Formula; Space group; Method; Threshold energy for direct absorption of 10 per micrometer [eV]
C7H5ClN2; P21/c; ML-r2SCAN+rVV10 shifted to the HSE06 gap; 3.79